About these data: all values are estimated by a machine-learned model of the named method and are neither calculated nor measured. Some random noise has been added.

The ML-predicted HSE06 hybrid DFT binding energy for neutral pair from neutral constituents (positive = bound) for Sb on Te's site next to interstitial Fe in zinc-blende CdTe (F-43m) is 1.75 eV.
ML-predicted HSE06 hybrid DFT puts the binding energy (positive if they attract) (between neutral defects) for a vacancy of La next to interstitial W in rhombohedral LaAlO3 (R-3c) at about 10.3 eV.
For the vacancy-C pair (V<sub>Si</sub>–C<sub>Si</sub>) in ZrSiO<sub>4</sub> (zirconium orthosilicate) (I4<sub>1</sub>/amd), ML-predicted HSE06 hybrid DFT gives the binding energy for neutral defects (energy released on pairing) as 0.2 eV.
Within ML-predicted HSE06 hybrid DFT, the binding energy (cost of moving the two defects far apart, all species neutral) for a defect pair in MoSe₂ monolayer with niobium occupying one Mo site next to one ruthenium atom in place of a host Mo atom comes to 1.0 eV.
This section concerns interstitial Nb next to a Nb dopant on a Ti site (Nb_i–Nb_Ti) in anatase O2Ti (I41/amd), whose E_bind (neutral pair from neutral constituents, isolated defects minus complex) in ML-predicted HSE06 hybrid DFT is about -0.6 eV.
Within ML-predicted HSE06 hybrid DFT, the E_bind for neutral pair from neutral constituents (energy cost of separating the pair) for As on N's site next to Mg on Al's site in wurtzite AlN (P63mc) comes to about 1.0 eV.
The predicted binding energy (positive if they attract) (between neutral defects) for Ag_Si–Ru_Si in 4H-carborundum, using ML-predicted HSE06 hybrid DFT, is about 1.08 eV.
The binding energy E_b (isolated defects minus complex) for neutral defects obtained with ML-predicted HSE06 hybrid DFT for a Si-on-O substitution complexed with an Y-on-Sr substitution in tetragonal strontium titanate (I4/mcm, no. 140) is about 1.83 eV.
Note that the ML-predicted HSE06 hybrid DFT binding energy Eb (neutral defects, positive means attraction) for Ag on Hf's site next to interstitial Co in HfO2 (Pca21) is 5.7 eV.
With the ML-predicted HSE06 hybrid DFT functional, the defect binding energy (pair and separate parts all uncharged, positive means bound) for one calcium atom in place of a host Mo atom and an extra zirconium atom on the monolayer side by side in MoSe₂ monolayer works out to 4.7 eV.
For reference, the ML-predicted HSE06 hybrid DFT binding energy of the complex for neutral pair from neutral constituents (energy cost of separating the pair) for $\mathrm{Ru_{i}}$-$\mathrm{Cl_{S}}$ in 2H-molybdenum disulfide (P6$_{3}$/mmc, No. 194) is -0.1 eV.
For a system consisting of Ta on Sc's site next to interstitial Au in cubic Sc2O3 (Ia-3), the ML-predicted HSE06 hybrid DFT pairing energy (neutral defects, energy cost of separating the pair) is 3.09 eV.
In this work, the binding energy (positive if they attract) (between neutral defects) for La on Al's site next to interstitial Cr in theta-Al2O3 (C2/m) at the ML-predicted HSE06 hybrid DFT level is about 0.6 eV.
With exchange and correlation described by ML-predicted HSE06 hybrid DFT, the Eb (energy cost of separating the pair) for neutral pair from neutral constituents for the Sc–Nb complex (Scᵢ–Nbᵢ) in monoclinic HfO₂ is about -0.1 eV.
In ML-predicted HSE06 hybrid DFT, the defect-pair binding energy associated with an added silver atom on top of the layer taken up by a single S vacancy in WS₂ monolayer (remark: all defects neutral) is 2.6 eV.
